Q: What does ML-DFT (r2SCAN) give for non-crystalline Ge-Se-Te (32 at.% Se and 25 at.% Te, balance Ge) (remark: a learned potential made the glass)?
A: The dielectric constant κ (static) is 21.3.

Task: estimate the ML-DFT (r2SCAN) result for LiGa3Sb2Te2 (P-4m2).
Answer: formation energy from the elements -0.47 eV per atom

Task: estimate the ML-r2SCAN+rVV10 result for ordered Mg2ZnSb0.5P1.5 (31-1) (C2/m).
Answer: ionization potential (IP) 4.25 eV

Q: What does ML-r2SCAN+rVV10 give for monolayer PtS2 on Ru(10-10)?
A: The unrelaxed work of separation W_sep is 3.37 J/m2.

Q: What does ML-r2SCAN+rVV10 with HSE06 band edges give for the HfTe2/1L ZrS3 contact (remark: this method failed a lab check)?
A: The n-type barrier height is 0.27 eV.

Task: estimate the ML-RPBE result for Rh2LaIn (100) (Fm-3m).
Answer: adsorption energy of OOH calculated with the RPBE functional 2.68 eV

Task: estimate the ML-hybrid DFT (HSE06) result for InSnNbO6 (P42nm).
Answer: electronic part of the relative permittivity (εel) 4.46

Q: What does ML-r2SCAN+rVV10 give for CeHBr2 (R3m)?
A: The electron effective mass is 26.4 mₑ.

Task: estimate the ML-r2SCAN+rVV10 result for CdAg2SiS4 (100) (I222).
Answer: ionization potential (IP) 5.70 eV

Q: What does ML-r2SCAN+U+rVV10 give for Mn2PtIBr7 (P3m1)?
A: The hole effective mass mh* is 3.7 mₑ.

Task: estimate the ML-DFT (r2SCAN) result for a Sb contact to Ga2AsP(110).
Answer: interfacial energy σ 0.62 J/m2

Q: What does an ML model of the study of a defect (r2SCAN, against HSE06's band edges) give for an interstitial Be atom (Be_i) in YSO (Y2SiO5) (C2/c) (remark: further charges may be stable)?
A: The formation energy of the defect with the Fermi level at mid-gap, under growth conditions that favour it is -0.19 eV.

Task: estimate the ML-r2SCAN+rVV10 with HSE06 band edges result for P63mc ZnO(10-10) on P4mm BaTiO3(110).
Answer: VBO (film − the substrate) 0.46 eV

Q: What does ML-DFT (r2SCAN) give for a-Co-W-Hf-Ti (13 at.% W, 12 at.% Hf and 11 at.% Ti, balance Co) (remark: a learned potential made the glass)?
A: The ρ is 11.18 g cm⁻³.

Q: What does ML-r2SCAN+rVV10 give for KTlPuCl6 (11-23) (P-31c)?
A: The surface energy is 0.20 J/m2.

Q: What does ML-DFT (r2SCAN) give for a TaC contact to AlP(001)?
A: The interfacial energy σ is 1.22 J/m2.